Estimates from a network trained on simulations for materials that may not exist (not simulated directly).

ML-HSE06 + spin-orbit coupling run on junction between Ga0.625Al0.375Sb and In0.5625Al0.3125Ga0.125As0.8125Sb0.1875, (001) orientation, at the in-plane lattice constant of AlSb finished: predicted bandgap of In0.5625Al0.3125Ga0.125As0.8125Sb0.1875 = 0.465 eV
ML-HSE06 + spin-orbit coupling run on junction between InP and Cd0.9375Mg0.0625S0.3125Se0.5625Te0.125, (110) orientation, at the in-plane lattice constant of GaSb finished: predicted bandgap of Cd0.9375Mg0.0625S0.3125Se0.5625Te0.125 = 1.42 eV
ML-HSE06 + spin-orbit coupling run on junction between Al0.25In0.75As and Al0.1875In0.8125As, (110) orientation, at the in-plane lattice constant of GaAs finished: predicted bandgap of In0.8125Al0.1875As = 0.75 eV
ML-HSE06 + spin-orbit coupling run on junction between In0.0625Al0.9375As0.8125P0.1875 and GaP0.125As0.875, (110) orientation, at the in-plane lattice constant of GaAs finished: predicted bandgap of GaAs0.875P0.125 = 1.39 eV
ML-HSE06 + spin-orbit coupling run on Al0.4375Ga0.5625As/GaAs0.125P0.625Sb0.25 on GaAs(001) finished: predicted bandgap of GaAs0.125P0.625Sb0.25 = 1.54 eV
ML-HSE06 + spin-orbit coupling run on junction between GaAs and Ga0.75Al0.25P, (110) orientation, at the in-plane lattice constant of AlAs0.0625P0.9375 finished: predicted bandgap of Al0.25Ga0.75P = 2.24 eV
ML-HSE06 + spin-orbit coupling run on AlAs/AlAs0.125Sb0.875 on In0.875Al0.125As(001) finished: predicted bandgap of AlAs0.125Sb0.875 = 1.42 eV
ML-HSE06 + spin-orbit coupling run on junction between In0.1875Al0.125Ga0.6875As and MgS, (001) orientation, at the in-plane lattice constant of GaAs finished: predicted bandgap of MgS = 4.53 eV
ML-HSE06 + spin-orbit coupling run on In0.8125Ga0.1875P/GaAs0.8125P0.1875 on Ge(110) finished: predicted bandgap of GaAs0.8125P0.1875 = 1.45 eV
ML-HSE06 + spin-orbit coupling run on junction between Si and Zn0.1875Mg0.8125S0.75Se0.25, (001) orientation, at the in-plane lattice constant of Si finished: predicted bandgap of Zn0.1875Mg0.8125S0.75Se0.25 = 3.07 eV
ML-HSE06 + spin-orbit coupling run on junction between InAs and In0.1875Al0.75Ga0.0625P, (001) orientation, at the in-plane lattice constant of GaAs finished: predicted bandgap of In0.1875Al0.75Ga0.0625P = 2.00 eV
ML-HSE06 + spin-orbit coupling run on junction between Si and Si, (110) orientation, at the in-plane lattice constant of Ge finished: predicted bandgap of the second layer = 0.82 eV
ML-HSE06 + spin-orbit coupling run on junction between Al0.25In0.75As and CdSe, (001) orientation, at the in-plane lattice constant of Al0.75Ga0.25Sb finished: predicted bandgap of CdSe = 1.30 eV
ML-HSE06 + spin-orbit coupling run on junction between In0.3125Ga0.6875As0.8125Sb0.1875 and Al0.5In0.5As, (001) orientation, at the in-plane lattice constant of InP finished: predicted bandgap of In0.5Al0.5As = 1.43 eV
ML-HSE06 + spin-orbit coupling run on junction between Ga0.8125In0.1875N and In0.25Al0.4375Ga0.3125N, (0001) orientation, at the in-plane lattice constant of GaN finished: predicted bandgap of In0.25Al0.4375Ga0.3125N = 3.03 eV
ML-HSE06 + spin-orbit coupling run on junction between GaAs and In0.125Ga0.875P0.75Sb0.25, (001) orientation, at the in-plane lattice constant of GaP finished: predicted bandgap of In0.125Ga0.875P0.75Sb0.25 = 1.18 eV
ML-HSE06 + spin-orbit coupling run on junction between Ga0.3125In0.6875As and AlSb0.6875As0.3125, (001) orientation, at the in-plane lattice constant of In0.75Al0.25As finished: predicted bandgap of AlAs0.3125Sb0.6875 = 1.45 eV
ML-HSE06 + spin-orbit coupling run on junction between AlSb0.75P0.25 and In0.8125Al0.125Ga0.0625As, (001) orientation, at the in-plane lattice constant of InAs finished: predicted bandgap of In0.8125Al0.125Ga0.0625As = 0.480 eV
ML-HSE06 + spin-orbit coupling run on junction between Zn0.4375Mg0.5625S0.6875Te0.3125 and Hg0.25Zn0.5Cd0.25S, (110) orientation, at the in-plane lattice constant of GaAs finished: predicted bandgap of Hg0.25Zn0.5Cd0.25S = 2.02 eV
ML-HSE06 + spin-orbit coupling run on junction between GaP and Al0.1875Ga0.8125As0.8125P0.1875, (001) orientation, at the in-plane lattice constant of InP finished: predicted bandgap of Al0.1875Ga0.8125As0.8125P0.1875 = 1.01 eV
ML-HSE06 + spin-orbit coupling run on junction between Ge0.25Si0.75 and Si0.5Ge0.46875Sn0.03125, (001) orientation, at the in-plane lattice constant of Si0.34375Ge0.625Sn0.03125 finished: predicted bandgap of Si0.5Ge0.46875Sn0.03125 = 0.84 eV
ML-HSE06 + spin-orbit coupling run on junction between Ga0.8125In0.1875N and In0.125Al0.3125Ga0.5625N, (10−10) orientation, at the in-plane lattice constant of GaN finished: predicted bandgap of In0.125Al0.3125Ga0.5625N = 3.29 eV
ML-HSE06 + spin-orbit coupling run on junction between Ga0.5In0.5As and In0.625Al0.375As0.375Sb0.625, (001) orientation, at the in-plane lattice constant of GaSb finished: predicted bandgap of In0.625Al0.375As0.375Sb0.625 = 0.70 eV
ML-HSE06 + spin-orbit coupling run on junction between InAs and Mg0.4375Zn0.5625Se, (110) orientation, at the in-plane lattice constant of GaSb finished: predicted bandgap of Zn0.5625Mg0.4375Se = 1.82 eV